Predictions of a model fitted to DFT (not calculations):

We ran ML-HSE06, on the structure from r²SCAN0 on GeTiB2Rh4O13 (space group P1) and found that its electronic permittivity in HSE06 is 6.07.

We ran ML-r2SCAN on CaY2HfSe6 (space group C2) and found that its electronic permittivity by r2SCAN is 6.58.